Estimates, from a fitted model

Columns: ML-estimated shear modulus [GPa]; ML-estimated incompressibility [GPa]; ML-estimated atomic volume [Å^3]
Li₃Ce, 6.9, 16.9, 25.3
Mg₃Sb₁.₄₉₂₅Bi₀.₄₂₂₉In₀.₀₇₄₆Te₀.₀₁, 15, 42.2, 26.4
Ba₅As₂Br₂O₉, 23, 52, 20.3
CrBiNi, 39, 96, 17.83
HfCr₀.₁₆Al₁.₈₄, 77, 125, 17.30
BaH2S2, 10, 21.1, 21.5
TlZnN₃O₆, 14, 31.6, 13.51
Fe₂.₇₂₅Cr₀.₂Ca₀.₀₈₁Mg₀.₀₆₉Al₁.₉Si₃S₁₂, 28, 54, 19.71
Zr₂InN, 80, 157, 17.10
Ce₂Ti₂O₇, 73, 161, 12.56
Mo₅SiP₂ (I4/mcm, No. 140), 120, 251, 14.12
MnB2O4, 90, 193, 8.98
KSrF₃, 23, 43.7, 18.83
ZrMoW, 79, 216, 18.28